crystal  space group  method  estimated band gap [eV]
silver copper chromium oxide AgCu₃Cr₈O₁₆  R3m  ML-DFT-HSE06  0.57
Sn₃SSe₂  P3̄m1  ML-DFT-HSE06  0.00
Fr7Nb2Fe7Te9S14  P4  ML-DFT-HSE06  1.09
potassium lithium chromium oxide K₃LiCr₂O₈  P3̄m1  ML-DFT-HSE06  4.37
cerium titanium platinum oxide Ce₇Ti₁₄PtO₄₄  C2/c  ML-DFT-HSE06  2.60
Pd3SnP16F48  R3m  ML-DD-RSH-CAM with spin-orbit coupling  4.09
GeAsS₃Cl  C2/m  ML-HSE06+D3  2.83
strontium cadmium zinc oxide SrCd₂ZnO₄  Pc  ML-DFT-HSE06  2.13